Neural-network predictions for materials that may not exist.

Na(110) on top of LaScO3(001)
functional: ML-r2SCAN+rVV10 with HSE06 band edges
n-type SBH: 1.5 eV